ML-DFT-HSE06 gives ZnSb$_2$MoH$_2$O$_8$ [C2/c] an estimated band gap E$_g$ of 3.5 eV.

ML-DFT-HSE06 gives CaYBiS$_4$ [P2/m] an estimated band gap E$_g$ of 2.3 eV.

ML-DFT-HSE06 predicts that Pt$_2$ZnAl [P2$_1$] has an estimated band gap E$_g$ of 0.0 eV.

ML-DFT-HSE06 gives Sr$_2$La$_2$O$_5$ [Cmce] an estimated band gap E$_g$ of 5.0 eV.

ML-DFT-HSE06 gives Li$_2$CePdI$_2$O$_{12}$ [P$\bar{3}$1c] an estimated band gap E$_g$ of 2.9 eV.

ML-HSEsol predicts that Mg$_8$Hg$_8$Zn$_{15}$SnS$_{32}$ [P$\bar{4}$] has an estimated band gap E$_g$ of 1.2 eV.

ML-DFT-HSE06 predicts that LiCaAlCl6 [P-31c] has an estimated band gap E$_g$ of 6.6 eV.

ML-DFT-HSE06 predicts that In7GeCAs7S32 [P1] has an estimated band gap E$_g$ of 2.5 eV.

ML-DD-r²SCANH with spin-orbit coupling predicts that RaNa$_4$Ga$_2$TeO$_{10}$ [P2$_1$2$_1$2] has an estimated band gap E$_g$ of 5.9 eV.

ML-DFT-HSE06 gives Ba$_2$GaSi$_3$As$_2$Pt [P2$_1$2$_1$2] an estimated band gap E$_g$ of 0.0 eV.

ML-DFT-HSE06 gives InAl2Sb3 [Imm2] an estimated band gap E$_g$ of 1.5 eV.

ML-DFT-HSE06 gives MnScO$_4$ [P2$_1$/c] an estimated band gap E$_g$ of 1.3 eV.